Estimates for ideal, clean interfaces

C2/m Pt3Si(110) on P-62m Pd2Ge(11-21) by ML-predicted r²SCAN+rVV10 => interfacial work of separation 3 J/m^2
tetragonal GeO$_{2}$(100) covered by cubic NiSi$_{2}$(110) by ML-predicted r²SCAN+rVV10 (remark: this method failed a lab check: work of separation) => interfacial work of separation 0.7 J/m^2
cubic Pd(111) covered by cubic ThTe(111) by ML-predicted r²SCAN+rVV10 => interfacial work of separation 4.1 J/m^2
cubic PbSe(110) covered by tetragonal BaNb$_{7}$O$_{9}$(001) by ML-predicted r²SCAN+rVV10 (remark: this method failed a lab check: work of separation) => interfacial work of separation 0.8 J/m^2
cubic LaP(100) covered by orthorhombic Ag$_{3}$Sn(001) by ML-predicted r²SCAN+rVV10 (remark: this method failed a lab check: work of separation) => interfacial work of separation 1.1 J/m^2
cubic ScAl$_{3}$(110) covered by tetragonal HfH$_{2}$(101) by ML-predicted r²SCAN+rVV10 => interfacial work of separation 2.1 J/m^2
TiN(001) on RuO2(101) (rutile structure) by ML-predicted r²SCAN+rVV10 (remark: this method has passed no lab check, and failed one on pairs that react) => interfacial work of separation 2.5 J/m^2
orthorhombic PtGeSe(010) covered by cubic MnO(100) by ML-predicted r²SCAN+rVV10 => interfacial work of separation 0.8 J/m^2
P4/mmm NbIr(110) on Pna21 ZnCl2(010) by ML-predicted r²SCAN+rVV10 (remark: this method failed a lab check: work of separation) => interfacial work of separation 1.5 J/m^2
monoclinic Gd$_{3}$BiO$_{3}$(20-1) covered by rhombohedral RbDyO$_{2}$(0001) by ML-predicted r²SCAN+rVV10 => interfacial work of separation 0.7 J/m^2
rhombohedral MoS$_{2}$(0001) covered by cubic Na(110) by ML-predicted r²SCAN+rVV10 (remark: this method failed a lab check: work of separation) => interfacial work of separation 0.8 J/m^2
cubic YbPd(111) covered by cubic Ta(110) by ML-predicted r²SCAN+rVV10 => interfacial work of separation 3.6 J/m^2
cubic Ni$_{3}$Si(100) covered by cubic Mo$_{3}$Si(100) by ML-predicted r²SCAN+rVV10 => interfacial work of separation 5.4 J/m^2
hexagonal InN(0001)A covered by hexagonal YGa$_{2}$(0001) by ML-predicted r²SCAN+rVV10 (remark: this method failed a lab check: work of separation) => interfacial work of separation 3.2 J/m^2
monoclinic Nb$_{6}$C$_{5}$(11-1) covered by cubic SrMg(110) by ML-predicted r²SCAN+rVV10 => interfacial work of separation 2.3 J/m^2
Mg(0001) on TiO2-ended cubic perovskite-structured BaTiO$_{3}$(001) by ML-predicted r²SCAN+rVV10 (remark: this method failed a lab check: a work of adhesion's change between two substrates) => interfacial work of separation 1.6 J/m^2